Neural-network predictions for materials that may not exist (not first-principles results):

In0.8125Al0.1875As0.125P0.875–In0.8125Ga0.1875As0.375Sb0.625 heterointerface on a (001) GaSb substrate
functional: ML-HSE06 + SOC
remark: this method failed a lab check
hole barrier from the first layer into the second: -0.78 eV

Ge0.375Si0.625–Ga0.25Al0.75As heterointerface on a (110) Ge substrate
functional: ML-HSE06 + SOC
remark: this method failed a lab check
hole barrier from the first layer into the second: 0.62 eV

Al0.125Ga0.875N0.5Sb0.5–Al0.1875In0.8125P heterointerface on a (110) In0.75Al0.25As substrate
functional: ML-HSE06 + SOC
remark: this method failed a lab check
hole barrier from the first layer into the second: 0.70 eV

Mg0.6875Cd0.3125S–AlP0.6875As0.3125 heterointerface on a (001) GaAs substrate
functional: ML-HSE06 + SOC
remark: this method failed a lab check
hole barrier from the first layer into the second: -1.52 eV

GaAs–In0.75Al0.125Ga0.125As0.875P0.125 heterointerface on a (110) In0.0625Al0.75Ga0.1875As substrate
functional: ML-HSE06 + SOC
remark: this method failed a lab check
hole barrier from the first layer into the second: -0.16 eV

Al0.5Ga0.5As0.75P0.25–Ge heterointerface on a (001) GaAs substrate
functional: ML-HSE06 + SOC
remark: this method failed a lab check
hole barrier from the first layer into the second: -0.99 eV

In0.8125Ga0.1875As0.1875P0.8125–Al0.875Ga0.125As0.4375Sb0.5625 heterointerface on a (001) In0.35Ga0.65As substrate
functional: ML-HSE06 + SOC
remark: this method failed a lab check
hole barrier from the first layer into the second: -0.52 eV

Ga0.125In0.875P–In0.3125Ga0.6875As0.875P0.125 heterointerface on a (001) InP substrate
functional: ML-HSE06 + SOC
remark: this method failed a lab check
hole barrier from the first layer into the second: -0.45 eV